A fitted model's guesses for possibly hypothetical materials (not calculations)

[ML-r2SCAN meta-GGA] La₂TaRh₃Ge₄ [P4̄m2]: formation energy from the elements = -0.8 eV/atom
[ML-r2SCAN meta-GGA] Al6PtRh [Pnma]: formation energy from the elements = -0.7 eV/atom